# Estimates from a network trained on simulations for real and hypothetical materials (not simulated directly)

## ScGeBO5 (C2/c), O vacancy
ML-DD-RSH-CAM results
remark: further charges may be stable
transition level above valence band (+1/0): 4.8 eV

## AlV3O9 (C2/c), substitutional silicon on the aluminum site (Si_Al)
ML-DD-RSH-CAM results
remark: further charges may be stable
transition level above valence band (+1/0): 3.7 eV

## La2Si2O7 (P2_1/c), substitutional yttrium on the lanthanum site (Y_La)
ML-HSE06 results
remark: further charges may be stable
transition level above valence band (+1/0): 0.7 eV

## BaAc2O4 (R-3m), O vacancy
ML-HSE06 results
remark: further charges may be stable
transition level above valence band (+1/0): 4.0 eV

## Sr2MgWO6 (I4/m), Cl on O's site
ML-r2SCAN with HSE06 band edges results
remark: further charges may be stable
transition level above valence band (+1/0): 3.7 eV

## LaScO3 (Pnma), Zr on Sc's site
ML-r2SCAN with HSE06 band edges results
remark: further charges may be stable
transition level above valence band (+1/0): 5.3 eV

## Cu2ZnSnSeS3 (P1), substitutional aluminum on the zinc site (Al_Zn)
ML-DD-RSH-CAM results
remark: further charges may be stable
transition level above valence band (+1/0): 1.5 eV

## Li2CN2 (I4/mmm), substitutional samarium on the lithium site (Sm_Li)
ML-DD-RSH-CAM results
remark: further charges may be stable; 4f levels left out
transition level above valence band (+1/0): 4.6 eV

## BaSrVS4 (P21/m), Cl on S's site
ML-HSE06 results
remark: further charges may be stable
transition level above valence band (+1/0): 0.7 eV

## MgTe (F-43m), Li on Mg's site
ML-DD-RSH-CAM results
remark: further charges may be stable
transition level above valence band (+1/0): 0.5 eV

## NaErS2 (R-3m), substitutional zirconium on the erbium site (Zr_Er)
ML-DD-RSH-CAM results
remark: further charges may be stable; 4f levels left out
transition level above valence band (+1/0): 3.0 eV

## ZnTa2N4 (P2_12_12_1), substitutional carbon on the nitrogen site (C_N)
ML-r2SCAN with HSE06 band edges results
remark: further charges may be stable
transition level above valence band (+1/0): 0.5 eV